{"compound": "cubic Mg6ZrO8", "space_group": "Fm-3m", "method": "ML-r²SCAN", "static relative permittivity": 12}